{"compound": "49.3SiO2-23.9B2O3-21Al2O3-5.8SrO glass (mol%)", "method": "ML-r2SCAN+rVV10", "remark": "a learned potential made the glass", "formation energy [eV per atom]": -2.90}
{"compound": "yttrium copper telluride (YCu2Te3)", "space_group": "#12", "system": "(40-1) surface", "method": "ML-r2SCAN+rVV10", "workfunction [eV]": 5.13}
{"compound": "ordered HgIn0.5GaAl0.5S4", "space_group": "#5", "system": "pair of In_Ga and Ga_In antisite defects, charge: 0", "method": "ML-DFT (r2SCAN)", "energy required to interchange two atoms on nearby lattice sites [eV]": 0.13}
{"compound": "Au(001)/spinel-type ZnGa2O4(001)", "method": "ML-r2SCAN+rVV10 with HSE06 band edges", "electron injection barrier [eV]": 1.55}
{"compound": "FeRh (iron rhodium)", "space_group": "#12", "system": "(001) surface", "method": "ML-RPBE", "ΔE_N (RPBE) [eV]": -0.05}
{"compound": "Sb27Si12Te61 glass", "method": "ML-r2SCAN+rVV10", "remark": "a learned potential made the glass", "gravimetric density [g/cm3]": 5.31}
{"compound": "MgTe0.3125Se0.6875/In0.1875Ga0.8125As0.5Sb0.5 heterojunction, (001) orientation, at the in-plane lattice constant of Zn0.625Cd0.375Se", "method": "ML-HSE06+SOC", "remark": "this method failed a lab check", "valence-band edge of the first layer above that of the second layer [eV]": -1.52}
{"compound": "LaAuSi", "space_group": "I4/mmm", "method": "ML-DFT (r2SCAN)", "Drude plasma frequency [eV]": 2.92}